Machine-learning estimates, not calculations

4H-SiC, nearest-neighbor pair of bismuth in place of one silicon atom and boron in place of one carbon atom / surrogate HSE06 / binding energy of the +1 complex: 0.76 eV
CdTe (space group F-43m), Sr_Cd–V_Cd pair carrying total charge -2, zinc-blende / estimated r2SCAN / long-range migration barrier: 1.55 eV
GeO2 (space group P42/mnm), Pd atom at an interstitial site in charge state +1, rutile / estimated HSE06 / activation energy for migration: 0.39 eV
Y2O3 (space group Ia-3), Nb migration by the vacancy mechanism, bixbyite, on Y's site, paired with a vacancy of Y, charge -3 / ML-HSE06 / diffusion barrier: 3.05 eV